Approximate values from a learned model for materials that may not exist (not simulated directly)

compound  method  remark  result
β-In0.5Ga1.5O3/β-Al1.25In0.25Ga0.5O3 on β-Al0.75In0.5Ga0.75O3(001)  an ML model of a dielectric-dependent hybrid + spin-orbit coupling  this method failed a lab check  VBO (β-In0.5Ga1.5O3 − β-Al1.25In0.25Ga0.5O3) 0.28 eV
BiYO3/SrZrO3 on KNbO3(001)  an ML model of a dielectric-dependent hybrid + spin-orbit coupling  this method failed a lab check  VBO (BiYO3 − SrZrO3) 1.48 eV
SrxCa1−xHfO3 (x = 0.5)/SrSnO3 heterojunction (substrate: AgTaO3(001))  an ML model of a dielectric-dependent hybrid + spin-orbit coupling  this method failed a lab check  VBO (Sr0.5Ca0.5HfO3 − SrSnO3) 0.34 eV
NaTaO3/SrHfO3 heterojunction (substrate: BiIn0.75Lu0.25O3(001))  an ML model of a dielectric-dependent hybrid + spin-orbit coupling  this method failed a lab check  VBO (NaTaO3 − SrHfO3) 0.48 eV
Y0.5Bi0.5InO3/LaAl0.25In0.75O3 on PbSnO3(001)  an ML model of a dielectric-dependent hybrid + spin-orbit coupling  this method failed a lab check  VBO (Y0.5Bi0.5InO3 − LaAl0.25In0.75O3) 0.67 eV
LaxBi1−xInO3 (x = 0.5)/Sr0.5Ca0.5Zr0.5Ti0.5O3 heterojunction (substrate: LaScO3(001))  an ML model of a dielectric-dependent hybrid + spin-orbit coupling  this method failed a lab check  VBO (La0.5Bi0.5InO3 − Sr0.5Ca0.5Zr0.5Ti0.5O3) 0.88 eV
PbSnO3/LaGaO3 on SrTiO3(001)  an ML model of a dielectric-dependent hybrid + spin-orbit coupling  this method failed a lab check  VBO (PbSnO3 − LaGaO3) 0.70 eV
BaZrxTi1−xO3 (x = 0.75)/KTaxNb1−xO3 (x = 0.75) heterojunction (substrate: SrHfO3(001))  an ML model of a dielectric-dependent hybrid + spin-orbit coupling  this method failed a lab check  VBO (BaZr0.75Ti0.25O3 − KTa0.75Nb0.25O3) -0.29 eV
PbSnO3/BiScO3 heterojunction (substrate: SrSn0.5Ti0.5O3(001))  an ML model of a dielectric-dependent hybrid + spin-orbit coupling  this method failed a lab check  VBO (PbSnO3 − BiScO3) -0.26 eV
PbTiO3/BaSnO3 heterojunction (substrate: NaNbO3(001))  an ML model of a dielectric-dependent hybrid + spin-orbit coupling  this method failed a lab check  VBO (PbTiO3 − BaSnO3) 1.83 eV
Sr0.5Pb0.5SnO3/BaSnO3 on PbHfO3(001)  an ML model of a dielectric-dependent hybrid + spin-orbit coupling  this method failed a lab check  VBO (Sr0.5Pb0.5SnO3 − BaSnO3) 0.94 eV
β-Al0.25In0.5Ga1.25O3/β-AlInxGa1−xO3 (x = 0.25) heterojunction (substrate: β-Al0.25Ga1.75O3(001))  an ML model of a dielectric-dependent hybrid + spin-orbit coupling  this method failed a lab check  VBO (β-Al0.25In0.5Ga1.25O3 − β-AlIn0.25Ga0.75O3) 0.35 eV
β-AlGaO3/β-AlInxGa1−xO3 (x = 0.5) heterojunction (substrate: β-Al0.25In0.25Ga1.5O3(010))  an ML model of a dielectric-dependent hybrid + spin-orbit coupling  this method failed a lab check  VBO (β-AlGaO3 − β-AlIn0.5Ga0.5O3) 0.07 eV
BaTiO3/KxAg1−xTaO3 (x = 0.5) heterojunction (substrate: BaSn0.25Ti0.75O3(001))  an ML model of a dielectric-dependent hybrid + spin-orbit coupling  this method failed a lab check  VBO (BaTiO3 − K0.5Ag0.5TaO3) 0.10 eV
β-Al0.75In0.5Ga0.75O3/β-Al0.25In0.25Ga1.5O3 heterojunction (substrate: β-Al0.5In0.25Ga1.25O3(001))  an ML model of a dielectric-dependent hybrid + spin-orbit coupling  this method failed a lab check  VBO (β-Al0.75In0.5Ga0.75O3 − β-Al0.25In0.25Ga1.5O3) 0.07 eV
β-Ga2O3/β-(AlxGa1−x)2O3 (x = 0.125) heterojunction (substrate: β-AlIn0.25Ga0.75O3(010))  an ML model of a dielectric-dependent hybrid + spin-orbit coupling  this method failed a lab check  VBO (β-Ga2O3 − β-Al0.25Ga1.75O3) -0.04 eV
BaHfxGe1−xO3 (x = 0.75)/LaScO3 heterojunction (substrate: NaSbO3(001))  an ML model of a dielectric-dependent hybrid + spin-orbit coupling  this method failed a lab check  VBO (BaHf0.75Ge0.25O3 − LaScO3) -0.40 eV
β-Al1.25In0.5Ga0.25O3/β-(InxGa1−x)2O3 (x = 0.125) heterojunction (substrate: β-Al1.25In0.5Ga0.25O3(−201))  an ML model of a dielectric-dependent hybrid + spin-orbit coupling  this method failed a lab check  VBO (β-Al1.25In0.5Ga0.25O3 − β-In0.25Ga1.75O3) -0.07 eV
β-(InxGa1−x)2O3 (x = 0.125)/β-Al1.25In0.5Ga0.25O3 heterojunction (substrate: β-Al0.75In0.5Ga0.75O3(010))  an ML model of a dielectric-dependent hybrid + spin-orbit coupling  this method failed a lab check  VBO (β-In0.25Ga1.75O3 − β-Al1.25In0.5Ga0.25O3) 0.13 eV
Sr0.5Pb0.5Zr0.25Ti0.75O3/SrTiO3 heterojunction (substrate: SrSn0.5Ti0.5O3(001))  an ML model of a dielectric-dependent hybrid + spin-orbit coupling  this method failed a lab check  VBO (Sr0.5Pb0.5Zr0.25Ti0.75O3 − SrTiO3) 0.61 eV
La0.5Y0.5Al0.25In0.75O3/SrSnO3 heterojunction (substrate: KTa0.25Sb0.75O3(001))  an ML model of a dielectric-dependent hybrid + spin-orbit coupling  this method failed a lab check  VBO (La0.5Y0.5Al0.25In0.75O3 − SrSnO3) 0.90 eV
BaTiO3/BaxCa1−xTiO3 (x = 0.5) heterojunction (substrate: SrSnO3(001))  an ML model of a dielectric-dependent hybrid + spin-orbit coupling  this method failed a lab check  VBO (BaTiO3 − Ba0.5Ca0.5TiO3) 0.09 eV
β-Al1.5Ga0.5O3/β-Al0.75In0.5Ga0.75O3 on β-AlGaO3(−201)  an ML model of a dielectric-dependent hybrid + spin-orbit coupling  this method failed a lab check  VBO (β-Al1.5Ga0.5O3 − β-Al0.75In0.5Ga0.75O3) -0.77 eV
β-Al0.75In0.25GaO3/β-Al1.25Ga0.75O3 on β-Al0.5Ga1.5O3(001)  an ML model of a dielectric-dependent hybrid + spin-orbit coupling  this method failed a lab check  VBO (β-Al0.75In0.25GaO3 − β-Al1.25Ga0.75O3) 0.20 eV
SrxPb1−xTiO3 (x = 0.5)/PbTiO3 heterojunction (substrate: KNbO3(001))  an ML model of a dielectric-dependent hybrid + spin-orbit coupling  this method failed a lab check  VBO (Sr0.5Pb0.5TiO3 − PbTiO3) -0.13 eV
SrSnO3/KxNa1−xNbO3 (x = 0.5) heterojunction (substrate: KSbO3(001))  an ML model of a dielectric-dependent hybrid + spin-orbit coupling  this method failed a lab check  VBO (SrSnO3 − K0.5Na0.5NbO3) -0.68 eV
β-AlGaO3/β-In0.25Ga1.75O3 on β-ScInO3(010)  an ML model of a dielectric-dependent hybrid + spin-orbit coupling  this method failed a lab check  VBO (β-AlGaO3 − β-In0.25Ga1.75O3) 0.05 eV
AgTaO3/NaNbO3 heterojunction (substrate: PbHfO3(001))  an ML model of a dielectric-dependent hybrid + spin-orbit coupling  this method failed a lab check  VBO (AgTaO3 − NaNbO3) 0.28 eV
SrHfO3/CaZrO3 on La0.5Bi0.5LuO3(001)  an ML model of a dielectric-dependent hybrid + spin-orbit coupling  this method failed a lab check  VBO (SrHfO3 − CaZrO3) -0.07 eV
La0.5Bi0.5InO3/SrHfO3 on SrTiO3(001)  an ML model of a dielectric-dependent hybrid + spin-orbit coupling  this method failed a lab check  VBO (La0.5Bi0.5InO3 − SrHfO3) 1.22 eV
SrSn0.75Ti0.25O3/PbTiO3 on PbHfO3(001)  an ML model of a dielectric-dependent hybrid + spin-orbit coupling  this method failed a lab check  VBO (SrSn0.75Ti0.25O3 − PbTiO3) -1.38 eV
BiAlxLu1−xO3 (x = 0.75)/KTaxSb1−xO3 (x = 0.5) heterojunction (substrate: KTa0.75Sb0.25O3(001))  an ML model of a dielectric-dependent hybrid + spin-orbit coupling  this method failed a lab check  VBO (BiAl0.75Lu0.25O3 − KTa0.5Sb0.5O3) 0.79 eV